Within ML-r²SCAN+rVV10, LiCl(110) with a Pb(111) overlayer (remark: this method failed a lab check) is found to have an interfacial work of separation of 0.27 J m⁻².
N-ended tungsten carbide-structured TaN(0001) with a Pt(111) overlayer was studied in ML-r²SCAN+rVV10 (remark: this method failed a lab check), where its interfacial work of separation equals 2.61 J m⁻².
Li$_{2}$SiO$_{3}$(100) with a Ta(110) overlayer was studied in ML-r²SCAN+rVV10 (remark: this method failed a lab check), where its interfacial work of separation equals 0.81 J m⁻².
Cu(111) on CaZrO3(001) (orthorhombic perovskite structure) was studied in ML-r²SCAN+rVV10 (remark: this method failed a lab check), where its interfacial work of separation equals 1.10 J m⁻².
B-ended TiB$_{2}$(0001) with a Sn(100) overlayer was studied in ML-r²SCAN+rVV10 (remark: this method failed a lab check), where its interfacial work of separation equals 2.27 J m⁻².
Within ML-r²SCAN+rVV10, La(111) on ZnO(10−10) (wurtzite structure) (remark: this method failed a lab check) is found to have an interfacial work of separation of 2.34 J m⁻².
Within ML-r²SCAN+rVV10, B-ended AlB$_{2}$(10$\bar{1}$4) with a Pb(111) overlayer (remark: this method failed a lab check) is found to have an interfacial work of separation of 1.17 J m⁻².
MgSiN$_{2}$(100) with a Sn(100) overlayer was studied in ML-r²SCAN+rVV10 (remark: this method failed a lab check), where its interfacial work of separation equals 1.25 J m⁻².
Within ML-r²SCAN+rVV10, SrF$_{2}$(111) with an Ir(111) overlayer (remark: this method failed a lab check) is found to have an interfacial work of separation of 0.54 J m⁻².
Mo-ended Mo$_{3}$Si(110) with a La(111) overlayer was studied in ML-r²SCAN+rVV10 (remark: this method failed a lab check), where its interfacial work of separation equals 3.21 J m⁻².
Within ML-r²SCAN+rVV10, NaTaO$_{3}$(001) with a Sn(100) overlayer (remark: this method failed a lab check) is found to have an interfacial work of separation of 0.53 J m⁻².
Within ML-r²SCAN+rVV10, BaO-ended BaTiO$_{3}$(001) with a CuAu(101) overlayer (remark: this method failed a lab check) is found to have an interfacial work of separation of 0.64 J m⁻².
W$_{2}$C(111) with a La(001) overlayer was studied in ML-r²SCAN+rVV10 (remark: this method failed a lab check), where its interfacial work of separation equals 3.14 J m⁻².
Within ML-r²SCAN+rVV10, NaCl(001) with an Y(0001) overlayer (remark: this method failed a lab check) is found to have an interfacial work of separation of 0.44 J m⁻².
Within ML-r²SCAN+rVV10, LiF(110) with a Cu(111) overlayer (remark: this method failed a lab check) is found to have an interfacial work of separation of 0.53 J m⁻².
Within ML-r²SCAN+rVV10, CoAl(110) on MgSiN2(010) (β-NaFeO2 structure) (remark: this method failed a lab check) is found to have an interfacial work of separation of 1.93 J m⁻².